These calculated values have been blurred a little, so none is exact

approximate HSE06 hybrid DFT gives a N–Bi defect pair (N_i–Bi_Si) in Si a binding energy Eb (Bi_Si^{+} + N_i^{+} ⇌ (Bi_Si–N_i)^{2+}, positive means attraction) of 0.5 eV.